{"compound": "hexagonal BiCu2Te2", "space_group": "P6_3/mmc", "method": "ML-r2SCAN+rVV10", "resistivity times mean free path along worst axis [×10⁻¹⁶ Ω m²]": 32.2}
{"compound": "orthorhombic Y2RhIrAs4", "space_group": "Amm2", "method": "ML-r²SCAN", "resistivity times mean free path along worst axis [×10⁻¹⁶ Ω m²]": 41.2}
{"compound": "hexagonal Au4Pt2AlGa", "space_group": "P-6m2", "method": "ML-r²SCAN", "resistivity times mean free path along worst axis [×10⁻¹⁶ Ω m²]": 15.1}
{"compound": "rhombohedral Ba3Rh2", "space_group": "R-3", "method": "ML-r²SCAN", "resistivity times mean free path along worst axis [×10⁻¹⁶ Ω m²]": 79}
{"compound": "tetragonal Zr5MnFe4", "space_group": "P4/mmm", "method": "ML-r²SCAN", "resistivity times mean free path along worst axis [×10⁻¹⁶ Ω m²]": 34.8}
{"compound": "rhombohedral Mg4Zn8SiGe3Au4", "space_group": "R3m", "method": "ML-r²SCAN", "resistivity times mean free path along worst axis [×10⁻¹⁶ Ω m²]": 30.6}
{"compound": "monoclinic TiTa6Mo2", "space_group": "C2/m", "method": "ML-r²SCAN", "resistivity times mean free path along worst axis [×10⁻¹⁶ Ω m²]": 14.9}
{"compound": "Y3ZnCu2", "space_group": "P4/mmm", "method": "ML-r²SCAN", "resistivity times mean free path along worst axis [×10⁻¹⁶ Ω m²]": 15.5}
{"compound": "orthorhombic Ca6Ag5Zn", "space_group": "Cmmm", "method": "ML-r²SCAN", "resistivity times mean free path along worst axis [×10⁻¹⁶ Ω m²]": 11.2}
{"compound": "orthorhombic LaPtP2", "space_group": "Immm", "method": "ML-r²SCAN", "resistivity times mean free path along worst axis [×10⁻¹⁶ Ω m²]": 49.2}
{"compound": "Fe2Se3", "space_group": "C2/m", "method": "ML-r²SCAN", "resistivity times mean free path along worst axis [×10⁻¹⁶ Ω m²]": 185}
{"compound": "orthorhombic Ca2IrCuGa4", "space_group": "Amm2", "method": "ML-r²SCAN", "resistivity times mean free path along worst axis [×10⁻¹⁶ Ω m²]": 22.5}
{"compound": "rhombohedral CrSc4Co10Ge5", "space_group": "R-3m", "method": "ML-r²SCAN", "resistivity times mean free path along worst axis [×10⁻¹⁶ Ω m²]": 44.3}
{"compound": "orthorhombic Ti2ZnFe2Co3", "space_group": "Pmmn", "method": "ML-r²SCAN", "resistivity times mean free path along worst axis [×10⁻¹⁶ Ω m²]": 26.0}
{"compound": "tetragonal SiY2Pd9", "space_group": "P4/mmm", "method": "ML-r²SCAN", "resistivity times mean free path along worst axis [×10⁻¹⁶ Ω m²]": 26.9}
{"compound": "hexagonal Ca2YIr3", "space_group": "P6_3/mmc", "method": "ML-r²SCAN", "resistivity times mean free path along worst axis [×10⁻¹⁶ Ω m²]": 24.6}